# Output of a DFT surrogate for materials that may not exist

When HfNiBa2O6 (20-21) in P-3m1 is calculated with ML-r2SCAN+U, the ionisation energy is 4.52 eV.
When HoCsTe2 (0001) in R-3m is calculated with ML-r2SCAN+rVV10 (remark: 4f levels left out), the ionisation energy is 1.58 eV.
We ran ML-r2SCAN on TiCaTeO6 (2-1-12) in P312 and found that its ionisation energy is 7.25 eV.
When Al10Ge21C2N36 (1-34) in P1 is calculated with ML-r2SCAN, the ionisation energy is 5.21 eV.
When Cs3As (111) in Fm-3m is calculated with ML-r2SCAN, the ionisation energy is 1.48 eV.
When the (111) surface of CaCr2F12 in I23 is calculated with ML-r2SCAN+rVV10, the ionisation energy is 8.66 eV.
When the (310) surface of ZnTiO3 in C2/m is calculated with ML-r2SCAN, the ionisation energy is 6.99 eV.
We ran ML-r2SCAN+rVV10 on the (001) surface of Be2GeSiAs4 in C2 and found that its ionisation energy is 5.18 eV.